# Properties predicted by machine learning for materials that may not exist (not simulated directly)

[ML-r²SCAN+rVV10] PdBi₂/1L phosphorene junction: ideal work of separation (unrelaxed) = 0.4 J/m^2
[ML-DFT-r2SCAN] N4 O3 Sr3 W2 (space group Fmm2, orthorhombic): electron effective mass = 0.5 mₑ